A fitted model's guesses for real and hypothetical materials:

Calculations on PbBi4S7 in C2/m (at 300 K) with ML-DFT-r2SCAN yield a κL (isotopically pure) of 1.04 W m⁻¹ K⁻¹.
With an ML model of the study of adsorption in HSE06 (starting from r2SCAN's structures), we obtain for the (20-21) surface of Hf8Sc5Ti15W15S5 in P-6c2 a ΔE_O* (HSE06) of -3.41 eV.